Machine-learning estimates, not calculations

* Sr2ZnN2(001) (I4/mmm) covered by AlB2(10-12) (P6/mmm): ML-estimated r2SCAN+rVV10 (remark: this method failed a lab check: work of separation) work of separation 1.55 J/m^2
* Nb2GaC(0001) (P63/mmc) covered by La2BiO2(103) (I4/mmm): ML-estimated r2SCAN+rVV10 work of separation 2.35 J/m^2
* KErS2(0001) (R-3m) covered by TiSe(10-10) (P63/mmc): ML-estimated r2SCAN+rVV10 (remark: this method failed a lab check: work of separation) work of separation 0.19 J/m^2
* Pm-3m YMg(100) on Fm-3m Ca(111): ML-estimated r2SCAN+rVV10 work of separation 1.31 J/m^2
* Cu3Ge(100) (Pmmn) covered by Ni3N(0001) (P6322): ML-estimated r2SCAN+rVV10 work of separation 4 J/m^2
* Mo2C(101) (Pbcn) covered by PdTe2(0001) (P-3m1): ML-estimated r2SCAN+rVV10 work of separation 2.58 J/m^2
* Fm-3m La(111) on Pm-3m VTc(111): ML-estimated r2SCAN+rVV10 work of separation 3.62 J/m^2
* Tl(0001) (P63/mmc) covered by CoAl(111) (Pm-3m): ML-estimated r2SCAN+rVV10 work of separation 2.22 J/m^2
* I41md NbAs(001) on I4/mcm Fe2B(101): ML-estimated r2SCAN+rVV10 work of separation 4.67 J/m^2
* R-3m MgAl2Se4(0001) on R-3m SrZrN2(10-14): ML-estimated r2SCAN+rVV10 work of separation 0.45 J/m^2
* TiAl(101) on a Ti-ended 211 MAX-type Ti2GaC(0001) substrate: ML-estimated r2SCAN+rVV10 (remark: this method has passed no lab check, and failed one on pairs that react) work of separation 4.03 J/m^2
* MgSe(100) (Fm-3m) covered by SnSe2(0001) (P-3m1): ML-estimated r2SCAN+rVV10 work of separation 0.26 J/m^2
* Ge(110) (Fd-3m) covered by Al(110) (Fm-3m): ML-estimated r2SCAN+rVV10 (remark: this method failed a lab check: work of separation) work of separation 1.76 J/m^2
* AgLaOS(001) (P4/nmm) covered by KSnAs(10-10) (P63mc): ML-estimated r2SCAN+rVV10 work of separation 1.19 J/m^2
* In(101) on a CoO-ended delafossite-type PtCoO2(01−11) substrate: ML-estimated r2SCAN+rVV10 (remark: this method has passed no lab check, and failed one on pairs that react) work of separation 2.05 J/m^2
* RbAlF4(001) (P4/mbm) covered by NiSi(001) (Pnma): ML-estimated r2SCAN+rVV10 (remark: this method failed a lab check: work of separation) work of separation 0.22 J/m^2
* ThSiO4(110) (I41/amd) covered by Pt6Si5(001) (P21/m): ML-estimated r2SCAN+rVV10 (remark: this method failed a lab check: work of separation) work of separation 1.31 J/m^2
* R-3m Bi(0001) on P63mc AlN(0001)A: ML-estimated r2SCAN+rVV10 (remark: this method failed a lab check: work of separation) work of separation 1.17 J/m^2
* CaTi2O4(010) (Cmcm) covered by Bi(01-12) (R-3m): ML-estimated r2SCAN+rVV10 work of separation 1.35 J/m^2
* P6/mmm TaB2(10-11) on R-3m Sr2NI(0001): ML-estimated r2SCAN+rVV10 (remark: this method failed a lab check: work of separation) work of separation 0.29 J/m^2
* NaAlF4(010) (Cmcm) covered by ZrO2(110) (Pca21): ML-estimated r2SCAN+rVV10 work of separation 1.3 J/m^2
* Pnma CoB(210) on Fm-3m LuS(100): ML-estimated r2SCAN+rVV10 work of separation 2.89 J/m^2
* Fm-3m CaTe(100) on I-42m Cu2HgSiTe4(001): ML-estimated r2SCAN+rVV10 work of separation 0.64 J/m^2
* K(110) (Im-3m) covered by Mo2GaC(0001) (P63/mmc): ML-estimated r2SCAN+rVV10 work of separation 1.11 J/m^2